According to ML-r2SCAN with HSE06 band edges, Ti5Ge3 on β-Ga2O3(010) (remark: this method failed a lab check) has an n-SBH of 0.17 eV.